A fitted model's guesses for possibly hypothetical materials.

Task: estimate the ML-r2SCAN+U result for the (001) surface plane of Bi<sub>2</sub>CoMnO<sub>6</sub> in P2<sub>1</sub>/c (from the bulk band edges).
Answer: ionization potential 4.77 eV

Q: What does ML-r2SCAN+rVV10 give for Cs<sub>6</sub>MnAs<sub>12</sub>Pt<sub>2</sub>Se<sub>24</sub> in P-1?
A: The energy of formation is -0.54 eV per atom.

Task: estimate the ML-r2SCAN+rVV10 result for As8H13Br2NO4 in P21.
Answer: hole mass 3.7 m_e

Task: estimate the ML-r2SCAN result for RhO2 on CdSe(10-10).
Answer: interface energy 0.09 J/m²

Q: What does ML-r2SCAN+rVV10 give for amorphous Al72Ba16Zr12 oxide (remark: a learned potential made the glass)?
A: The Young's modulus is 105 GPa.

Task: estimate the ML-r2SCAN result for a NbZr electrode on a-HfSiO<sub>4</sub>, with 2 interfacial O atoms per nm² (remark: a learned potential made the glass; this method failed a lab check).
Answer: effective work function 3.99 eV

Task: estimate the ML-r2SCAN result for a TcSb electrode on a-HfO<sub>2</sub>, with 2 interfacial O atoms per nm² (remark: a learned potential made the glass; this method failed a lab check).
Answer: effective work function 4.86 eV

Task: estimate the ML-r2SCAN result for amorphous SiO<sub>2</sub>/HfO<sub>2</sub> with a mixed-oxide dipole layer (75% Ce, 25% Ti) (remark: a learned potential made the glass; this method failed a lab check; the HfO2 is largely crystalline).
Answer: threshold shift -0.449 V

Q: What does ML-r2SCAN give for the (110) surface of LuScRu2 in Fm-3m?
A: The work function is 3.98 eV.

Q: What does ML-PBE0 give for K<sub>3</sub>Pb<sub>4</sub>CuF<sub>12</sub> in P2/m?
A: The predicted band gap is 4.44 eV.

Task: estimate the ML-r2SCAN+rVV10 result for Ru(0001) on a rock salt-type KCl(110) substrate (remark: this method failed a lab check).
Answer: work of separation 0.55 J/m²

Task: estimate the ML-r2SCAN+rVV10 with HSE06 band edges result for Ni(001) on an olivine-type BeAl<sub>2</sub>O<sub>4</sub>(100) substrate.
Answer: electron barrier 5.01 eV